| compound | space group | case | theory | result |
|---|---|---|---|---|
| LiMg2GaSe4 | Imm2 | - | ML-DD-r2SCANH with spin-orbit coupling | bandgap difference (lowest direct − fundamental, DD-r2SCANH) 0.004 eV |
| Hf-Rh-Ga compound HfRh5Ga4 | P4/mmm | - | ML-DFT (r2SCAN) | min. plasma freq. 3.89 eV |
| Ag2CdGeTe2Se2 | C2 | - | ML-r2SCAN+rVV10 | Debye temperature from the mean phonon frequency 224 K |
| Hf3W(PO4)6 | R3 | at 300 K | ML-DFT (r2SCAN) | median phonon group velocity (heat-carrying modes) 2.00 km/s |
| Ag2ZnSiS4 | P1 | at 300 K | ML-DFT (r2SCAN) | lattice thermal conductivity κL 0.75 W/m·K |
| strontium manganese germanide Sr2MnGe | R3m | - | ML-r2SCAN+rVV10 | Debye-averaged speed of sound 2.09 km/s |
| neodymium osmium boride NdOsB4 | Pbam | - | ML-DFT (r2SCAN) | interband contribution to ε2 at 3 eV 13.7 |
| strontium titanium manganese oxide Sr2Ti2MnO8 | P-42_1c | - | ML-hybrid DFT (HSE06) | sub-bandgap reflectance 0.123 |